Surrogate-model predictions

compound  space group  system  functional  result
AlN  P63mc  Cd migration by the interstitial mechanism, wurtzite, charge +2  ML-estimated r2SCAN  activation energy for migration 0.9 eV
ZrO2  P21/c  0 state of Se_i, monoclinic  ML-estimated r2SCAN  migration barrier 2.02 eV
litharge-type SnO  -  Be interstitial, q = +2  surrogate r2SCAN  diffusion barrier 0.76 eV
BeO  P63mc  diffusing Hf interstitials carrying total charge +4, wurtzite  ML-estimated r2SCAN  kinetic barrier to long-range diffusion 2.69 eV